Rough figures, taken from calculations and perturbed at random

{"formula": "4H-silicon carbide", "case": "Cl_{C}–B_{Si} pair", "xc": "approximate HSE", "charge-state transition level (2+/+) referenced to the VBM [eV]": 2.57}
{"formula": "α-Al2O3", "sg": "R-3c", "case": "Li on Al's site", "xc": "approximate HSE", "charge-state transition level (0/-) referenced to the VBM [eV]": 1.4}
{"formula": "baddeleyite-type hafnium oxide", "case": "W_{Hf}–Si_{Hf} pair", "xc": "approximate HSE", "remark": "some electrons of Si_Hf–W_Hf(-3) may be the host's own", "charge-state transition level (3-/4-) referenced to the VBM [eV]": 5.7}
{"formula": "diamond cubic Si", "sg": "Fd-3m", "case": "N on Si's site next to a vacancy of Si", "xc": "approximate HSE", "charge-state transition level (+/0) referenced to the VBM [eV]": 0.24}
{"formula": "monoclinic ZrO2", "sg": "P21/c", "case": "N on O's site next to Si on Zr's site", "xc": "approximate HSE", "charge-state transition level (3+/2+) referenced to the VBM [eV]": 2.67}
{"formula": "wurtzite GaN", "sg": "P63mc", "case": "As on N's site next to Mn on Ga's site", "xc": "approximate HSE", "charge-state transition level (+/0) referenced to the VBM [eV]": 1.5}
{"formula": "wurtzite zinc oxide", "sg": "P63mc, #186", "case": "Li_{i}–Cu_{Zn} pair", "xc": "approximate HSE", "charge-state transition level (+/0) referenced to the VBM [eV]": 1.3}
{"formula": "rock-salt magnesium oxide", "case": "Sc_{Mg}–Sc_{Mg} pair", "xc": "approximate HSE", "charge-state transition level (2+/+) referenced to the VBM [eV]": 5.29}
{"formula": "β-silicon nitride", "case": "O_{i}–Va_{Si} pair", "xc": "approximate HSE", "remark": "v_Si–O_i(+2) can rearrange into a lower defect; v_Si–O_i can rearrange into a lower defect", "charge-state transition level (3+/2+) referenced to the VBM [eV]": 0.29}